Within an ML model of a dielectric-dependent hybrid + SOC, NaSbO3/SrZr0.25Hf0.75O3, strained to SrTiO3 (001) (remark: this method failed a lab check) is found to have a hole barrier from the first layer into the second of -0.46 eV.

Within ML-r²SCAN+rVV10, CsTlGa2Te3 in P2/m is found to have a mean lattice thermal conductivity with one isotope of each element at 300 K by the Boltzmann equation in r2SCAN of 0.33 W/(m K).